Within ML-r2SCAN+rVV10 with HSE06 band edges, cubic lanthanum oxide (110) deposited on tetragonal PZT 50/50 (110) [perovskite (100)] is found to have a conduction band step from the substrate to the film of 0.7 eV. cubic zirconia(111) deposited on monoclinic gallium oxide (100) was studied in ML-r2SCAN+rVV10 with HSE06 band edges, where its conduction band step from the substrate to the film equals 1.0 eV. cubic barium zirconate (110) deposited on rhombohedral MgPSe3(0001) was studied in ML-r2SCAN+rVV10 with HSE06 band edges, where its conduction band step from the substrate to the film equals 1.4 eV. Within ML-r2SCAN+rVV10 with HSE06 band edges, cubic CsHgF3(110) deposited on hexagonal molybdenum diselenide (0001), lattice match 2 is found to have a conduction band step from the substrate to the film of -0.9 eV. Pnma CaZrO3(001) on Fm-3m CaF2(111) was studied in ML-r2SCAN+rVV10 with HSE06 band edges, where its conduction band step from the substrate to the film equals -1.2 eV. monoclinic alumina(100) deposited on B1 magnesium oxide (100), lattice match 2 was studied in ML-r2SCAN+rVV10 with HSE06 band edges, where its conduction band step from the substrate to the film equals -0.7 eV. Within ML-r2SCAN+rVV10 with HSE06 band edges, tetragonal lanthanum oxyfluoride (101) deposited on rhombohedral alumina(01-12) is found to have a conduction band step from the substrate to the film of -1.6 eV. Within ML-r2SCAN+rVV10 with HSE06 band edges, P4/nmm SnO(001) on I-42m Fe2ZnGeSe4(001) is found to have a conduction band step from the substrate to the film of -0.9 eV.